Approximate values from a learned model (not first-principles results)

[ML-r2SCAN+rVV10] 60.2SiO₂·13.6B₂O₃·26.1CaO glass (remark: a learned potential made the glass): density = 2.4 g/cm^3
[ML-r2SCAN+rVV10] 83.7HfO₂·16.3Lu₂O₃ glass (remark: a learned potential made the glass): density = 9.4 g/cm^3
[ML-r²SCAN] amorphous Zr47Cu25Ni17Ta11 (remark: a learned potential made the glass): density = 8.4 g/cm^3
[ML-r2SCAN+rVV10] 68Ta₂O₅·26.2Al₂O₃·5.8TiO₂ glass (remark: a learned potential made the glass): density = 6.6 g/cm^3
[ML-r2SCAN+rVV10] (ZnO)₀.₈₂(GeO₂)₀.₁₈ glass (remark: a learned potential made the glass): density = 5.3 g/cm^3
[ML-r2SCAN+rVV10] amorphous Ti72Ge10Si10La8 oxide (remark: a learned potential made the glass): density = 4.0 g/cm^3
[ML-r2SCAN+rVV10] amorphous Ga38Sn38K24 oxide (remark: a learned potential made the glass): density = 5.1 g/cm^3
[ML-r2SCAN+rVV10] Si₀.₉₆La₀.₀₄O₀.₇₉₂N₀.₇₉₂ glass (remark: a learned potential made the glass): density = 2.9 g/cm^3
[ML-r2SCAN+rVV10] Sb₂₂Te₆₉Se₉ glass (remark: a learned potential made the glass): density = 5.8 g/cm^3
[ML-r2SCAN+rVV10] 37.9Al₂O₃·48.3PbO·13.8SiO₂ glass (remark: a learned potential made the glass): density = 5.3 g/cm^3
[ML-r2SCAN+rVV10] 58SiO₂·31WO₃·11CaO glass (remark: a learned potential made the glass): density = 3.6 g/cm^3
[ML-r2SCAN+rVV10] amorphous Si63Ca37 oxynitride with 18% N (remark: a learned potential made the glass): density = 2.8 g/cm^3
[ML-r2SCAN+rVV10] Sn₃₃Se₃₇S₃₀ glass (remark: a learned potential made the glass): density = 4.6 g/cm^3
[ML-r2SCAN+rVV10] 73.3SnO₂·16.3In₂O₃·10.5HfO₂ glass (remark: a learned potential made the glass): density = 6.9 g/cm^3
[ML-r2SCAN+rVV10] amorphous Hf73Cu27 oxide (remark: a learned potential made the glass): density = 8.9 g/cm^3
[ML-r2SCAN+rVV10] Hf₀.₆₆Nb₀.₂₇Si₀.₀₇O₀.₈₅₄N₀.₈₅₄ glass (remark: a learned potential made the glass): density = 8.3 g/cm^3
[ML-r2SCAN+rVV10] In₁₄Ge₄₃S₄₃ glass (remark: a learned potential made the glass): density = 4.3 g/cm^3
[ML-r2SCAN+rVV10] Ga₃₅Ge₃Se₆₂ glass (remark: a learned potential made the glass): density = 4.7 g/cm^3
[ML-r2SCAN+rVV10] Sn₁₂Ge₂₆Te₂₄Se₃₈ glass (remark: a learned potential made the glass): density = 5.1 g/cm^3
[ML-r2SCAN+rVV10] Ga₂₄In₆Te₇₀ glass (remark: a learned potential made the glass): density = 5.5 g/cm^3
[ML-r2SCAN+rVV10] 33.1Al₂O₃·24.4Y₂O₃·22SiO₂·20.5HfO₂ glass (remark: a learned potential made the glass): density = 4.7 g/cm^3
[ML-r2SCAN+rVV10] 56.8Ga₂O₃·12.7Nb₂O₅·15.3ZrO₂·15.3TiO₂ glass (remark: a learned potential made the glass): density = 5.0 g/cm^3
[ML-r2SCAN+rVV10] 66SiO₂·18.8BaO·10.5GeO₂·4.7B₂O₃ glass (remark: a learned potential made the glass): density = 3.1 g/cm^3
[ML-r2SCAN+rVV10] amorphous S58Ba42 oxide (remark: a learned potential made the glass): density = 4.1 g/cm^3